ML-DFT-r2SCAN predicts that W5Sr2Si4 in Fmmm has a largest intraband plasma frequency of 3.08 eV.
ML-DFT-r2SCAN gives Sn2Zn3Ir2 in P63/mmc a largest intraband plasma frequency of 5.78 eV.